Q: What does ML-r2SCAN meta-GGA give for S12 Se26 Si15 Sn1 V4 (space group F-43m) (T = 300 K)?
A: The isotopically pure lattice thermal conductivity is 2.55 W/(m K).

Q: What does ML-r2SCAN meta-GGA give for Al1 Cu1 S1 Te1 (space group Cc) (T = 300 K)?
A: The isotopically pure lattice thermal conductivity is 6.8 W/(m K).

Q: What does ML-r2SCAN meta-GGA give for C10H17N3O6 (space group P-1)?
A: The mean lattice thermal conductivity with one isotope of each element at 300 K by the Boltzmann equation in r2SCAN is 1.50 W/(m K).

Task: estimate the ML-r2SCAN meta-GGA result for O13 Sc4 Si1 Sn3 (space group Pna21) (T = 300 K).
Answer: isotopically pure lattice thermal conductivity 2.37 W/(m K)